A fitted model's guesses (not calculations)

At the ML-r2SCAN with HSE06 band edges level, Mg on Al's site in AgAlSeS in Cc (remark: further charges may be stable) shows an ε(0/−1) − E_v of 0.30 eV.
At the ML-r2SCAN with HSE06 band edges level, substitutional Si on the P site in O5 P1 Sb1 in P212121, no. 19 (remark: further charges may be stable) shows an ε(0/−1) − E_v of 1.66 eV.
According to ML-HSE06, substitutional P on the O site in O6 Sc1 Y3 in Ia-3, no. 206 (remark: further charges may be stable) has an ε(0/−1) − E_v of 3.26 eV.
According to ML-HSE06, substitutional Li on the Sr site in Bi1 Mg1 Sb1 Sr2 in Cmc21, no. 36 (remark: further charges may be stable) has an ε(0/−1) − E_v of 0.01 eV.
At the ML-HSE06 level, substitutional Cl on the O site in Ba5 O9 Pt2 in P321, no. 150 (remark: further charges may be stable) shows an ε(0/−1) − E_v of 1.85 eV.
At the ML-r2SCAN with HSE06 band edges level, Al on C's site in C32H34 in P-1 (remark: further charges may be stable) shows an ε(0/−1) − E_v of 2.55 eV.
According to ML-HSE06, substitutional Si on the B site in boron thiophosphate in I222, no. 23 (remark: further charges may be stable) has an ε(0/−1) − E_v of 2.39 eV.
According to ML-r2SCAN with HSE06 band edges, substitutional N on the O site in aluminium phosphate in P3121, no. 152 (remark: further charges may be stable) has an ε(0/−1) − E_v of 3.68 eV.
According to ML-r2SCAN with HSE06 band edges, substitutional Ag on the B site in Al1 B3 N4 in Cm, no. 8 (remark: further charges may be stable) has an ε(0/−1) − E_v of 2.21 eV.
At the ML-HSE06 level, substitutional N on the P site in Ba2 Ge1 P2 in P21/c, no. 14 (remark: further charges may be stable) shows an ε(0/−1) − E_v of 1.05 eV.
According to ML-HSE06, substitutional Al on the Ge site in sodium germanate in P212121, no. 19 (remark: further charges may be stable) has an ε(0/−1) − E_v of 1.65 eV.
At the ML-HSE06 level, substitutional Co on the Ge site in Ag2 Be1 Ge1 Te4 in I-4, no. 82 (remark: further charges may be stable) shows an ε(0/−1) − E_v of 0.06 eV.
According to ML-r2SCAN with HSE06 band edges, Co on Sr's site in SrCa2O3 in P-3m1 (remark: further charges may be stable) has an ε(0/−1) − E_v of 3.58 eV.
At the ML-r2SCAN with HSE06 band edges level, substitutional Zn on the Sc site in Ag1 O2 Sc1 in R-3m, no. 166 (remark: further charges may be stable) shows an ε(0/−1) − E_v of 0.45 eV.
According to ML-r²SCAN, the H interstitial in cubic diamond (carbon) (remark: further charges may be stable) has an ε(0/−1) − E_v of 3.33 eV.
At the ML-r2SCAN with HSE06 band edges level, substitutional Se on the N site in N2 Sr2 Zn1 in I4/mmm, no. 139 (remark: further charges may be stable) shows an ε(0/−1) − E_v of 1.61 eV.